Estimated by a model fitted to DFT

[surrogate HSE06] alpha-Ge, one N atom in an interstitial position adjacent to Si at a site normally held by Ge (remark: shallow levels aren't counted): 0/-1 level, VBM-referenced = 0.49 eV
[ML-predicted HSE06] monoclinic HfO2, nearest-neighbour pair of substitutional W on the Hf site and one Li atom in an interstitial position (remark: shallow levels aren't counted): ε(-2/-3) referenced to the valence band edge = 5.55 eV
[ML-predicted HSE06] silicon, H at an interstitial site next to the P_Si substitutional defect: binding energy in the neutral charge state = 1.45 eV
[ML-predicted HSE] 4H-CSi, defect pair of Cr in an interstitial position and a vanadium-on-Si substitution (remark: shallow levels aren't counted): (2+/1+) level relative to the valence band maximum = 0.53 eV